Estimates, from a fitted model

# ML-estimated zero-frequency dielectric constant
Sr0.85Ni0.15HfO3 is 22
Ga5Yb3O12 is 14
Dy2S2Ir2O5 is 14
CuCa2Si2O7 (P-421m, #113) is 10
Ir2Cs4Cl10O is 6.1
Li3Ba2Sb3O9 is 12
ZnNaPH2O5 is 6.9
V2Ga2Mg2B2O13 is 9